Crystal; Method; Remark; Result
glassy As37Se11S52 (at.%); ML-HSE06 hybrid DFT; a learned potential made the glass; predicted Eg (without band tails) 2.6 eV
glassy Ta0.45Si0.35Y0.15Sc0.05O1.82N0.2; ML-r2SCAN meta-GGA; a learned potential made the glass; predicted band gap (tail states included) 3.3 eV
glassy SiO2–TiO2–Ta2O5 (81.7 mol% SiO2, 13.6 mol% TiO2, 4.7 mol% Ta2O5); ML-r2SCAN meta-GGA; a learned potential made the glass; predicted band gap (tail states included) 3.8 eV
glassy Si0.64Al0.26Sc0.1O1.03N0.53; ML-r2SCAN meta-GGA; a learned potential made the glass; predicted band gap (tail states included) 3.1 eV
glassy Ga13Si20Se52S15 (at.%); ML-HSE06 hybrid DFT; a learned potential made the glass; predicted Eg (without band tails) 2.7 eV
glassy Si0.78La0.22O0.98N0.6; ML-r2SCAN meta-GGA; a learned potential made the glass; predicted band gap (tail states included) 3.3 eV
glassy As49S51 (at.%); ML-r2SCAN+D3; a learned potential made the glass; predicted Eg (without band tails) 1.9 eV
glassy Sb10Te48S42 (at.%); ML-r2SCAN+D3; a learned potential made the glass; predicted Eg (without band tails) 1.0 eV
glassy Ga22Si13S65 (at.%); ML-HSE06 hybrid DFT; a learned potential made the glass; predicted Eg (without band tails) 3.1 eV
glassy Si0.79La0.19Al0.02O1.13N0.51; ML-HSE06 hybrid DFT; a learned potential made the glass; predicted band gap (tail states included) 4.5 eV
amorphous As28Ga16Si10Te40Se6; ML-HSE06 hybrid DFT; a learned potential made the glass; predicted Eg (without band tails) 1.6 eV
amorphous Si57Mo22La21 oxide; ML-HSE06 hybrid DFT; a learned potential made the glass; predicted band gap (tail states included) 4.5 eV
amorphous Si65Al20Ta15 oxide; ML-HSE06 hybrid DFT; a learned potential made the glass; predicted band gap (tail states included) 5.1 eV
glassy Ta2O5–Al2O3–SiO2 (38.6 mol% Ta2O5, 36.8 mol% Al2O3, 24.6 mol% SiO2); ML-HSE06 hybrid DFT; a learned potential made the glass; predicted band gap (tail states included) 4.9 eV
glassy Ge11As30Se35S24 (at.%); ML-HSE06 hybrid DFT; a learned potential made the glass; predicted Eg (without band tails) 2.4 eV
glassy Ge18Te82 (at.%); ML-r2SCAN+D3; a learned potential made the glass; predicted Eg (without band tails) 0.9 eV